compound; space group; case; functional; remark; result
glassy Al₀.₄₉Si₀.₂₉P₀.₂₂Ox; -; -; ML-r2SCAN meta-GGA; a learned potential made the glass; static dielectric constant 5.16
Hg₂GeSnP₄; I4̄, no. 82; -; ML-r2SCAN meta-GGA; -; bulk modulus 70 GPa
BY₂O₆; P3̄1m, no. 162; (0001) surface plane; ML-r2SCAN+rVV10; -; work function 6.99 eV
Fm-3m PbSe(100) on Fd-3m C(111); -; -; ML-r2SCAN+rVV10 with HSE06 band edges; -; valence offset (film less substrate) 1.16 eV
NbSn₂; Immm, no. 71; (110) surface plane; ML-BEEF-vdW, on RPBE's structures; -; adsorption energy of O by BEEF-vdW -1.24 eV
amorphous Sn62Ga26In12 oxide; -; -; ML-r2SCAN with HSE06's shift; "a learned potential made the glass; this method failed a lab check"; predicted Tauc gap 2.33 eV
bilayer SiP; -; -; ML-r2SCAN+rVV10; this method failed a lab check; work of separation 0.255 J/m²
Mg₃ZnTe₂Se₂; I4̄2m, no. 121; (102) surface plane; ML-r2SCAN meta-GGA; -; ionization energy 6.00 eV
EuGeRuO₆; P312, no. 149; -; ML-r2SCAN meta-GGA; -; hole mass 4.5 m_e
Ti(TeO₃)₂; P2₁, no. 4; -; ML-r2SCAN+rVV10; -; shear modulus 30.6 GPa
SrCaHf₂O₆; Pmc2₁, no. 26; -; ML-HSE06 hybrid DFT; -; predicted band gap 6.08 eV
glassy Al₀.₄₃Sr₀.₂₈Si₀.₂Mg₀.₀₉Ox; -; -; an ML model of a learned potential; -; density 3.27 g/cm³
Sc₂In₂N₃; P4̄m2, no. 115; -; ML-r2SCAN meta-GGA; -; bulk modulus 118 GPa
RaHf(BO3)2; R-3m; -; ML-HSE06 hybrid DFT; -; predicted band gap 6.11 eV
In₀.₆₈₇₅Al₀.₀₆₂₅Ga₀.₂₅As/In₀.₁₂₅Al₀.₈₇₅As₀.₆₈₇₅Sb₀.₃₁₂₅ on GaSb(001); -; -; ML-HSE06 + spin-orbit coupling; this method failed a lab check; hole barrier from the first layer into the second 0.04 eV
WMo₂N₆; R3̄m, no. 166; -; ML-r2SCAN meta-GGA; -; formation energy -0.29 eV per atom
strontium tungstate (101) [I4₁/a] with a terbium monotelluride (100) [Fm3̄m] overlayer; -; -; ML-r2SCAN+rVV10 with HSE06 band edges; "this method failed a lab check; 4f levels left out"; electron barrier 0.74 eV
Li₅GaS₄; P4̄2m, no. 111; diffusion of interstitial sulfur, path: the easiest; ML-r2SCAN+rVV10 on a learned potential's paths; -; migration barrier 0.55 eV
hafnium triselenide (001) [P2₁/m]/zirconium silicate (110) [I4₁/amd] junction; -; -; ML-r2SCAN+rVV10 with HSE06 band edges; -; valence offset (film less substrate) 3.60 eV
Ba2MnF7; P-1; -; ML-r2SCAN+U; -; predicted band gap 2.24 eV
Ba₂SrUO₆; R3̄, no. 148; (145̄0) surface plane; ML-r2SCAN meta-GGA; -; ionization energy 4.73 eV
calcium zirconium oxide; Pbam, no. 55; -; ML-r2SCAN meta-GGA; -; electronic permittivity by r2SCAN 4.21
CsAg2F7; Cmmm; -; ML-r2SCAN+rVV10; -; bulk modulus 33.3 GPa
Zr2Ru5ZnB2; P4/mbm; B migration by the vacancy mechanism, path: the easiest; ML-r2SCAN on a learned potential's paths; -; migration barrier 2.82 eV
Y₅S₇; C2/m, no. 12; (101) surface plane; ML-r2SCAN meta-GGA; -; surface energy 0.69 J/m²
Sr₂Zn₂O₂SeS; P3m1, no. 156; lithium-on-zinc substitution; ML-r2SCAN with HSE06 band edges; further charges may be stable; transition level above valence band (0/-1) 0.43 eV
Zr3Cu4Si2 on InGaP2(001); -; -; ML-r2SCAN meta-GGA; -; interface energy -0.13 J/m²
I4/mmm VNi3(112) on Cmcm ScSi(001); -; -; ML-r2SCAN+rVV10; this method failed a lab check; work of separation 3.56 J/m²
Cs₂RbSn₂Br₇; I4/mmm, no. 139; -; ML-r2SCAN+rVV10; -; predicted band gap 1.05 eV
RhZr₃S₆; R3̄, no. 148; -; ML-r2SCAN meta-GGA; -; plasma frequency 2.33 eV
β-(Al₀.₇₅In₀.₂₅)₂O₃/β-Al₀.₂₅In₀.₂₅Ga₁.₅O₃ on β-Al₀.₇₅In₀.₅Ga₀.₇₅O₃(001); -; -; an ML model of a dielectric-dependent hybrid + spin-orbit coupling; this method failed a lab check; electron barrier from the first layer into the second -0.78 eV
yttrium platinum antimonide (110) [F4̄3m]/gadolinium oxide (110) [Ia3̄] junction; -; -; ML-r2SCAN+rVV10 with HSE06 band edges; 4f levels left out; valence offset (film less substrate) 3.85 eV